Task: estimate the ML-r2SCAN meta-GGA result for Mg2O7SeW [No. 4].
Answer: maximum shear piezoelectric response d_shear 13 pC/N

Q: What does ML-r2SCAN meta-GGA give for MnPd14In [P-31m]?
A: The electronic density of states N(E_F) with SO coupling is 1.1 per eV per atom.